Surrogate-model predictions

Crystal; Symmetry; Case; Theory; Remark; Result
h-BN; P63/mmc; nearest-neighbour pair of an interstitial Co atom and C substituting for B; ML-predicted HSE06; shallow levels aren't counted; E_C − ε(+3/+2) 5.11 eV
germanium; -; complex of Te at a Ge site and an extra, interstitial C atom; surrogate HSE06; shallow levels aren't counted; depth of the +2/+1 level below the CBM 0.55 eV
bulk 2H-WSe2; -; substitutional fluorine on the selenium sublattice next to the tungsten vacancy; estimated HSE06; shallow levels aren't counted; distance of the 0/-1 level below the conduction band 0.99 eV
hafnon, HfSiO4; -; Be on the Si site beside Ag at a Hf site; ML-HSE06; shallow levels aren't counted; distance of the -1/-2 level below the conduction band 5.49 eV
monoclinic HfO2; -; 1NN complex of an interstitial Li atom with the Te_O substitutional defect; ML-estimated HSE06; shallow levels aren't counted; +5/+3 thermodynamic level below the CBM 4.57 eV
wurtzite GaN; -; Y on the Ga site beside Te on the N site; ML-predicted HSE06; shallow levels aren't counted; charge transition level (+2/+1) below the conduction band minimum 2.83 eV
zircon-type ZrSiO4; -; La_Zr-W_Zr complex; ML-estimated HSE06; shallow levels aren't counted; transition level below conduction band (0/-1) 2.26 eV
baddeleyite (ZrO2); -; substitutional Nb on the Zr sublattice beside B in place of one Zr atom; ML-predicted HSE06; shallow levels aren't counted; +3/+2 level below the conduction band minimum 4.91 eV
4H-SiC; P63mc; first-neighbour pair formed by the Y-on-Si substitution and O at an interstitial site; surrogate HSE06; shallow levels aren't counted; distance of the 0/-1 level below the conduction band 1.92 eV
α-Al2O3; -; nearest-neighbor pair of a chlorine atom at an interstitial site and fluorine replacing an oxygen atom; estimated HSE06; shallow levels aren't counted; transition level below conduction band (0/-2) 0.52 eV
rhombohedral LaAlO3; -; 1NN complex of Fe substituting for La with Fe at a site normally held by Al; ML-estimated HSE06; shallow levels aren't counted; distance of the 0/-1 level below the conduction band 2.65 eV
zinc-blende AlAs; F-43m; Lu_Al-V_Al complex; ML-estimated HSE06; shallow levels aren't counted; E_C − ε(-1/-2) 1.02 eV